Estimated by a model fitted to DFT

Within ML-predicted HSE06, As on O's site next to interstitial Cl in alpha-Al2O3 is found to have a binding energy of the complex formed via As_O(+2) + Cl_i(+1) → As_O–Cl_i(+3) of 0.81 eV.
The interstitial Zn atom carrying total charge +2 in monoclinic ZrO2 was studied in ML-predicted r2SCAN, where its energy barrier for diffusion (excluding formation) equals 2.26 eV.
Ca migration by the vacancy mechanism in BN in F-43m (zinc-blende, on B's site, paired with a vacancy of B, charge -4) was studied in ML-estimated HSE06, where its long-range migration barrier equals 3.44 eV.
A single Ta atom replacing Ga next to the Na-on-Ga substitution in zinc-blende GaAs in F-43m was studied in ML-HSE06, where its binding energy (positive if they attract) (Na_Ga(-2) + Ta_Ga(+1) → Na_Ga–Ta_Ga(-1)) equals 0.69 eV.
The 1NN complex of S on the O sublattice with C substituting for O in hexagonal GeO2 was studied in ML-predicted HSE06 (remark: shallow levels aren't counted), where its +4/+3 ionization level above the VBM equals 0.47 eV.
An extra, interstitial O atom beside a Mg_Hf substitution in HfO2 in Pca21 was studied in ML-estimated HSE06 (remark: shallow levels aren't counted), where its position of the -2/-4 level above the VBM equals 2.72 eV.
Within ML-predicted HSE06, the Cl interstitial directly beside Si on the Al sublattice in rhombohedral LaAlO3 (remark: shallow levels aren't counted) is found to have a +1/0 ionization level above the VBM of 3.02 eV.
Within ML-HSE06, the Te_As-Cl_i complex in CuAu-I ordered InGaAs2 (an ordered alloy) is found to have an energy lowering upon pairing, Te_As(+1) + Cl_i(-1) → Te_As–Cl_i(0) of 0.45 eV.